Surrogate-model predictions

rutile germanium dioxide, Pt diffusing interstitially, doubly positive by ML-predicted r²SCAN → migration barrier 1.27 eV
3C-silicon carbide, Va_{C}-mediated Sn_{C} diffusion, doubly negative by ML-predicted HSE06 → migration barrier 5.35 eV
Al2O3 (C2/m), Lu migration by the vacancy mechanism, θ-phase, on Al's site, paired with a vacancy of Al, charge -3 by estimated r²SCAN → migration barrier 2.77 eV
ZrO2 (P42/nmc), Sb migration by the interstitial mechanism, tetragonal, charge +3 by ML-estimated HSE06 → migration barrier 1.83 eV